Predictions of a model fitted to DFT for possibly hypothetical materials.

Calculations on LaInO3 (001) covered by RuAl (110) with ML-r2SCAN+rVV10 with HSE06 band edges yield an electron injection barrier of 1.4 eV.
With ML-r2SCAN+rVV10 with HSE06 band edges, we obtain for α-cristobalite-structured SiO2 (001) covered by TiAl (101) an electron injection barrier of 2.8 eV.
With ML-r2SCAN+rVV10 with HSE06 band edges, we obtain for Ag(001) on ZnGa2O4(001) (spinel structure) an electron injection barrier of 1.0 eV.
With ML-r2SCAN+rVV10 with HSE06 band edges, we obtain for Be(0001) on Zr-ended CaZrO3(010) (orthorhombic perovskite structure) an electron injection barrier of 2.2 eV.
Calculations on Co(0001) on LaInO3(100) (orthorhombic perovskite structure) with ML-r2SCAN+rVV10 with HSE06 band edges yield an electron injection barrier of 1.4 eV.
With ML-r2SCAN+rVV10 with HSE06 band edges, we obtain for Cu(111) on Si2N2O(010) (sinoite structure) an electron injection barrier of 4.2 eV.
Calculations on B2O3 (01−11) covered by Na (110) with ML-r2SCAN+rVV10 with HSE06 band edges yield an electron injection barrier of 1.6 eV.
Calculations on Cu3Au(111) on Nb2O5(110) (B-type pentoxide structure) with ML-r2SCAN+rVV10 with HSE06 band edges yield an electron injection barrier of 1.2 eV.
With ML-r2SCAN+rVV10 with HSE06 band edges, we obtain for NaCl (001) covered by CuZn (110) an electron injection barrier of 3.4 eV.
Calculations on Hf-terminated SrHfO3 (010) covered by Y (0001) with ML-r2SCAN+rVV10 with HSE06 band edges yield an electron injection barrier of 1.0 eV.
With ML-r2SCAN+rVV10 with HSE06 band edges, we obtain for ZnTiO3 (0001) covered by Bi (0001) an electron injection barrier of 2.3 eV.
With ML-r2SCAN+rVV10 with HSE06 band edges, we obtain for polar orthorhombic hafnia-structured ZrO2 (210) covered by TiN (001) an electron injection barrier of 1.3 eV.
With ML-r2SCAN+rVV10 with HSE06 band edges, we obtain for NaCl (001) covered by Pd (001) an electron injection barrier of 2.9 eV.
Calculations on YPO4 (100) covered by TiAl (101) with ML-r2SCAN+rVV10 with HSE06 band edges yield an electron injection barrier of 3.1 eV.
Calculations on Pd(111) on HfO2(110) (polar orthorhombic hafnia structure) with ML-r2SCAN+rVV10 with HSE06 band edges yield an electron injection barrier of 3.5 eV.
With ML-r2SCAN+rVV10 with HSE06 band edges, we obtain for LaAlO3 (10−10) covered by Pb (111) an electron injection barrier of 1.6 eV.